Estimated by a model fitted to DFT

1. rhombohedral LaAlO3 (R-3c), complex of silicon substituting for oxygen and a Co_i interstitial: estimated HSE06 (remark: shallow levels aren't counted) charge transition level (+7/+5) below the conduction band minimum 3.56 eV
2. 4H-SiC, Ga on the Si site neighboring vanadium in an interstitial position: surrogate HSE06 hybrid DFT (remark: shallow levels aren't counted) (+1/0) level's depth below the conduction band minimum 1.17 eV
3. hexagonal La2O3, interstitial Co next to interstitial Li: ML-HSE06 E_B (neutral) 0.68 eV
4. monoclinic ZrO2, tantalum at a zirconium site next to an extra, interstitial manganese atom: estimated HSE06 binding energy associated with Ta_Zr(+1) + Mn_i(+1) → Ta_Zr–Mn_i(+2) 0 eV
5. SiGe (F-43m), diffusing Pd interstitials [+2], ordered zinc-blende: ML-r2SCAN kinetic barrier to long-range diffusion 0.67 eV
6. periclase (MgO), Re on Mg's site next to interstitial Na: ML-estimated HSE06 binding energy (Fermi level at the conduction band's bottom) 1.02 eV
7. silicon, Te substituting for Si next to an extra, interstitial Na atom: ML-predicted HSE06 binding energy for all-neutral constituents 0.41 eV
8. β-Si3N4, La on Si's site next to S on N's site: ML-HSE06 (remark: shallow levels aren't counted) ε(0/-2) measured down from the conduction band edge 0.78 eV
9. zircon-type ZrSiO4, N substituting for O paired with a Be_i interstitial: ML-HSE06 binding energy of the complex formed via N_O(+1) + Be_i(+2) → N_O–Be_i(+3) -0.41 eV
10. wurtzite GaN, nearest-neighbor pair of B substituting for Ga and Ag substituting for Ga: surrogate HSE06 pair binding energy (Ag_Ga(-1) + B_Ga(0) → Ag_Ga–B_Ga(-1)) 0.51 eV
11. C-type Sc2O3, B replacing a Sc atom paired with a Si_Sc substitution: surrogate HSE06 binding energy of the -2 complex 0.95 eV
12. α-Al2O3, single Ti atom replacing Al directly beside one Fe atom in an interstitial position: estimated HSE06 binding energy of the neutral pair 0.75 eV
13. CuAu-I ordered InGaAs2 (P-4m2), Mn_In substitutional defect next to a single Ga atom replacing As, an ordered alloy: surrogate HSE06 reaction energy gain for Ga_As(0) + Mn_In(-1) → Ga_As–Mn_In(-1) 0.69 eV
14. o-HfO2 (Pca21), one Fe atom in place of a host Hf atom paired with one La atom in place of a host Hf atom at nearest-neighbour distance: surrogate HSE06 binding energy (positive if they attract) (Fe_Hf(0) + La_Hf(-1) → Fe_Hf–La_Hf(-1)) 0.39 eV
15. 2H-WSe2, Zr at a site normally held by W with the Mo-on-W substitution as its nearest neighbour: ML-predicted HSE06 (remark: shallow levels aren't counted) 0/-1 ionization level above the VBM 0.2 eV
16. ZnO (P63mc), interstitial Si atoms in charge state 0, wurtzite: ML-predicted r2SCAN hopping barrier for long-range diffusion 0.93 eV
17. GaAs (F-43m), S_int in charge state -2, zinc-blende: ML-estimated HSE06 migration barrier 1.13 eV
18. InGaZnO4 (P2/m), Sr on the Ga site next to substitutional Ti on the Zn sublattice, an ordered alloy: ML-HSE06 fixed-charge binding energy (q = +1) 0.77 eV
19. alpha-quartz SiO2, interstitial K atom next to Fe at a site normally held by Si: estimated HSE06 binding energy for all-neutral constituents 6.53 eV
20. β-Ga2O3, Ti substituting for Ga next to a Cu atom at an interstitial site: surrogate HSE06 (remark: shallow levels aren't counted) ε(+1/-1) above the valence band maximum 4.11 eV
21. wurtzite AlN (P63mc), Zn occupying one Al site and an interstitial Be atom side by side: estimated HSE06 neutral complex dissociation energy 3.37 eV
22. Ag, Ta_Ag-V_Ag pair, fcc: ML-estimated r2SCAN migration barrier 0.71 eV
23. C (Fd-3m), one Bi atom in place of a host C atom immediately neighbouring a single Be atom replacing C: ML-HSE06 pair binding energy (Be_C(0) + Bi_C(+1) → Be_C–Bi_C(+1)) 5.45 eV
24. CaF2 (Fm-3m), Mg on the Ca site paired with an extra, interstitial Mn atom: ML-predicted HSE06 (remark: shallow levels aren't counted) E(+4/+3) − E_VBM 1.24 eV
25. ZnTe (F-43m), interstitially diffusing Si [-2], zinc-blende: ML-predicted HSE06 migration enthalpy 0.85 eV
26. 2H-MoS2 (P63/mmc), one Co atom in an interstitial position and a single Al atom replacing Mo on neighbouring sites: ML-predicted HSE06 (remark: shallow levels aren't counted) 0/-1 level, VBM-referenced 0.11 eV
27. alpha-SnO (P4/nmm), vacancy on the Sn sublattice in the first coordination shell of Zr occupying one Sn site: surrogate HSE06 binding energy with pair and constituents neutral 0.27 eV
28. wurtzite BeO, nearest-neighbor pair of Zn in place of one Be atom and substitutional F on the O sublattice: ML-estimated HSE06 binding energy associated with F_O(-1) + Zn_Be(0) → F_O–Zn_Be(-1) 2.39 eV
29. bulk hexagonal BN, F_i interstitial beside a Zr_B substitution: surrogate HSE06 energy released by the reaction Zr_B(-1) + F_i(-1) → Zr_B–F_i(-2) 0.72 eV
30. zinc-blende ZnS, first-neighbour pair formed by Se occupying one S site and interstitial H: ML-estimated HSE06 binding energy associated with Se_S(0) + H_i(+1) → Se_S–H_i(+1) 0.25 eV
31. quartz-type GeO2, first-neighbour pair formed by H at an interstitial site and Ti occupying one Ge site: ML-HSE06 (remark: shallow levels aren't counted) +1/-1 charge-state transition energy above the VBM 4.57 eV
32. diamond-cubic Ge (Fd-3m), N_i-Ni_i pair: ML-HSE06 binding energy (positive if they attract) (between neutral defects) 0.65 eV